{"compound": "TlAgSeO4", "space_group": "P63", "method": "ML-r²SCAN", "predicted band-gap energy (incl. SOC) [eV]": 2.95}
{"compound": "PtSi64", "space_group": "P-43m, No. 215", "method": "ML-HSE06", "predicted band-gap energy (incl. SOC) [eV]": 0.78}
{"compound": "BaCu2NiS4", "space_group": "I222, No. 23", "method": "ML-r2SCAN+rVV10", "predicted band-gap energy (incl. SOC) [eV]": 0.02}
{"compound": "Hf6Zr14Fe6SnRh2", "space_group": "C2, No. 5", "method": "ML-r²SCAN", "predicted band-gap energy (incl. SOC) [eV]": 0.00}
{"compound": "Cs2HgTiS4", "space_group": "P21/m", "method": "ML-r2SCAN+U", "predicted band-gap energy (incl. SOC) [eV]": 2.46}
{"compound": "Sr2NaFeO4", "space_group": "P2_1/m, No. 11", "method": "ML-HSE06", "predicted band-gap energy (incl. SOC) [eV]": 4.31}
{"compound": "Cs2In2SnO6", "space_group": "C2/m, No. 12", "method": "ML-r²SCAN", "predicted band-gap energy (incl. SOC) [eV]": 2.86}
{"compound": "Sr2Mg2Zn6GaAu9", "space_group": "P-1, No. 2", "method": "ML-r²SCAN", "predicted band-gap energy (incl. SOC) [eV]": 0.00}